Output of a DFT surrogate for materials that may not exist (not first-principles results):

chalcopyrite GaInSb₂, neutral indium vacancy defect (Vac_In), In-rich conditions; ML-r²SCAN+rVV10; formation energy: 2.43 eV
K2TiSi3O9·H2O [P212121], neutral O vacancy, O-rich; ML-DFT (r2SCAN); formation energy: 4.13 eV
RhGa [Pm3̄m, cubic], neutral rhodium vacancy defect (Vac_Rh), Rh-rich conditions; ML-DFT (r2SCAN); formation energy: 0.95 eV
Co₂ZnIn [Fm3̄m, cubic], neutral zinc vacancy defect (Vac_Zn), Zn-rich conditions; ML-DFT (r2SCAN); formation energy: 1.28 eV
Eu₃AlTe [Pm3̄m, cubic], neutral tellurium vacancy defect (Vac_Te), Te-rich conditions; ML-DFT (r2SCAN); formation energy: 4.42 eV
Ba₃WO₆ [C2/c, monoclinic], neutral oxygen vacancy defect (Vac_O), O-rich conditions; ML-r²SCAN+rVV10; formation energy: 5.78 eV
Mn₅RhAs₃ [Amm2, orthorhombic], neutral arsenic vacancy defect (Vac_As), As-rich conditions; ML-DFT (r2SCAN); formation energy: 1.73 eV
Ti₁₆V₃MoN₁₄ [P2/m, monoclinic], neutral nitrogen vacancy defect (Va_N), N-rich conditions; ML-DFT (r2SCAN); formation energy: 2.55 eV
Fe₂Co₃Si [P3̄m1, trigonal], neutral silicon vacancy defect (Vac_Si), Si-rich conditions; ML-DFT (r2SCAN); formation energy: 2.91 eV
BaCd3S4 [P2/c], neutral Ba vacancy, Ba-rich; ML-r²SCAN+rVV10; formation energy: 7.02 eV
Y₃AsO₇ [Cmcm, orthorhombic], neutral arsenic vacancy defect (Vac_As), As-rich conditions; ML-DFT (r2SCAN); formation energy: 10.16 eV
Y₂NiPd [P2₁/m, monoclinic], neutral yttrium vacancy defect (Vac_Y), Y-rich conditions; ML-r²SCAN+rVV10; formation energy: 3.27 eV
In₄WO₅ [P3̄m1, trigonal], neutral tungsten vacancy defect (Vac_W), W-rich conditions; ML-DFT (r2SCAN); formation energy: 4.89 eV
TiHg6Ge3Cl4O12 [P-1], neutral Ti vacancy, Ti-rich; ML-DFT (r2SCAN); formation energy: 14.33 eV
Ca₂Sc₂(La₂O₅)(LaO₃)₂ [C2/c, monoclinic], neutral scandium vacancy defect (Vac_Sc), Sc-rich conditions; ML-DFT (r2SCAN); formation energy: 12.69 eV
PdIrMoO₆ [P3̄1c, trigonal], neutral iridium vacancy defect (Vac_Ir), Ir-rich conditions; ML-DFT (r2SCAN); formation energy: 3.05 eV
Y2InP [R-3m], neutral P vacancy, P-rich; ML-r²SCAN+rVV10; formation energy: 4.43 eV
Cu₂GeSe₃ [Cc, monoclinic], neutral copper vacancy defect (Vac_Cu), Cu-rich conditions; ML-DFT (r2SCAN); formation energy: 0.21 eV
MoTe2 [R3m], neutral Mo vacancy, Mo-rich; ML-r²SCAN+rVV10; formation energy: 4.08 eV
Sc₃Mg₃Ag₂ [Pmmm, orthorhombic], neutral silver vacancy defect (Vac_Ag), Ag-rich conditions; ML-DFT (r2SCAN); formation energy: 1.62 eV
Sc₂U₁₄Zn₉O₄₇ [P4mm, tetragonal], neutral zinc vacancy defect (Vac_Zn), Zn-rich conditions; ML-DFT (r2SCAN); formation energy: 1.30 eV
Cu2HgSiSe4 [Pmn21], neutral Hg vacancy, Hg-rich; ML-DFT (r2SCAN); formation energy: 0.57 eV
RbEuS₂ [R3̄m, rhombohedral], neutral sulfur vacancy defect (Vac_S), S-rich conditions; ML-r²SCAN+rVV10; formation energy: 1.74 eV
Li₅Nd₃Ta₂Ti₆O₂₄ [P1̄, triclinic], neutral titanium vacancy defect (Vac_Ti), Ti-rich conditions; ML-DFT (r2SCAN); formation energy: 13.52 eV
CuGeSi3As3 [Pmn21], neutral Cu vacancy, Cu-rich; ML-DFT (r2SCAN); formation energy: 0.81 eV
Mg₂Pd₈As [Pm3̄m, cubic], neutral palladium vacancy defect (Vac_Pd), Pd-rich conditions; ML-DFT (r2SCAN); formation energy: 0.97 eV
Ti₄CrC₃ [P6₃/mmc, hexagonal], neutral chromium vacancy defect (Vac_Cr), Cr-rich conditions; ML-DFT (r2SCAN); formation energy: 1.33 eV
SrLa₃Fe₃GeSN [Pm3̄m, cubic], neutral nitrogen vacancy defect (Vac_N), N-rich conditions; ML-r²SCAN+rVV10; formation energy: 3.55 eV
Co₂InN [Cmcm, orthorhombic], neutral indium vacancy defect (Vac_In), In-rich conditions; ML-DFT (r2SCAN); formation energy: 0.92 eV
YZr₆In₄Pd₂₆ [P3̄m1, trigonal], neutral yttrium vacancy defect (Vac_Y), Y-rich conditions; ML-DFT (r2SCAN); formation energy: 3.98 eV
Hf₃SiO₈ [Immm, orthorhombic], neutral hafnium vacancy defect (Vac_Hf), Hf-rich conditions; ML-DFT (r2SCAN); formation energy: 15.94 eV
TaNb₂VTe₈ [P3̄m1, trigonal], neutral vanadium vacancy defect (Va_V), V-rich conditions; ML-DFT (r2SCAN); formation energy: 2.28 eV